ML estimates for possibly hypothetical materials (not simulated directly):

[ML-r2SCAN+rVV10] Ti0.73Al0.27O1.2N0.444 glass (remark: a learned potential made the glass): modulus of elasticity in tension = 157 GPa
[ML-r2SCAN+rVV10] 34HfO2–32SiO2–28ZrO2–6TiO2 glass (mol%) (remark: a learned potential made the glass): modulus of elasticity in tension = 108 GPa
[ML-r2SCAN+rVV10] amorphous Si78B22 oxynitride with 30% N (remark: a learned potential made the glass): modulus of elasticity in tension = 97 GPa
[ML-r2SCAN+rVV10] H39C42Zr12O7 glass (mass density 2.309 g cm⁻³) (remark: a learned potential made the glass): modulus of elasticity in tension = 187 GPa
[ML-r2SCAN+rVV10] Si53Te40S7 glass (remark: a learned potential made the glass): modulus of elasticity in tension = 32.7 GPa
[ML-r2SCAN+rVV10] 57.7HfO2–39.2TiO2–3.1Nb2O5 glass (mol%) (remark: a learned potential made the glass): modulus of elasticity in tension = 136 GPa
[ML-r2SCAN+rVV10] Hf0.44Sr0.4Al0.16O1.105N0.276 glass (remark: a learned potential made the glass): modulus of elasticity in tension = 92 GPa
[ML-r2SCAN+rVV10] 59TiO2–41HfO2 glass (mol%) (remark: a learned potential made the glass): modulus of elasticity in tension = 134 GPa
[ML-r2SCAN+rVV10] 56.5Bi2O3–17.4La2O3–26.1TeO2 glass (mol%) (remark: a learned potential made the glass): modulus of elasticity in tension = 42.5 GPa
[ML-r2SCAN+rVV10] amorphous Si48B42P10 oxide (remark: a learned potential made the glass): modulus of elasticity in tension = 43.7 GPa
[ML-r2SCAN+rVV10] 72WO3–28TeO2 glass (mol%) (remark: a learned potential made the glass): modulus of elasticity in tension = 41.4 GPa
[ML-r2SCAN+rVV10] Cu51Sn30Te19 glass (remark: a learned potential made the glass): modulus of elasticity in tension = 48.7 GPa
[ML-r2SCAN+rVV10] Bi45H52N3 glass (mass density 2.156 g cm⁻³) (remark: a learned potential made the glass): modulus of elasticity in tension = 48.9 GPa
[ML-r2SCAN+rVV10] amorphous Si65W35 oxide (remark: a learned potential made the glass): modulus of elasticity in tension = 47.1 GPa
[ML-r2SCAN+rVV10] 95.4HfO2–1.5Ta2O5–3SiO2 glass (mol%) (remark: a learned potential made the glass): modulus of elasticity in tension = 148 GPa
[ML-r2SCAN+rVV10] 62.8ZnO–20.9ZrO2–9.9Ga2O3–6.4Al2O3 glass (mol%) (remark: a learned potential made the glass): modulus of elasticity in tension = 105 GPa
[ML-r2SCAN+rVV10] 66.7HfO2–22.7Y2O3–7.3La2O3–3.3Al2O3 glass (mol%) (remark: a learned potential made the glass): modulus of elasticity in tension = 125 GPa
[ML-r2SCAN+rVV10] 29.9Al2O3–39SiO2–18.2HfO2–13TiO2 glass (mol%) (remark: a learned potential made the glass): modulus of elasticity in tension = 113 GPa
[ML-r²SCAN] Zr58Ba31Si11 glass (remark: a learned potential made the glass; the modulus is about 15% above a fully relaxed glass's): modulus of elasticity in tension = 32.5 GPa
[ML-r2SCAN+rVV10] 39B2O3–38Bi2O3–23La2O3 glass (mol%) (remark: a learned potential made the glass): modulus of elasticity in tension = 51.1 GPa
[ML-r²SCAN] amorphous W71Si29 (remark: a learned potential made the glass; the modulus is about 15% above a fully relaxed glass's): modulus of elasticity in tension = 234 GPa
[ML-r2SCAN+rVV10] amorphous Hf56Sc37Te7 oxynitride with 50% N (remark: a learned potential made the glass): modulus of elasticity in tension = 149 GPa
[ML-r2SCAN+rVV10] amorphous Si30Sn29In27Zn14 oxide (remark: a learned potential made the glass): modulus of elasticity in tension = 96 GPa
[ML-r²SCAN] Ni31Hf43Zr26 glass (remark: a learned potential made the glass; the modulus is about 15% above a fully relaxed glass's): modulus of elasticity in tension = 83 GPa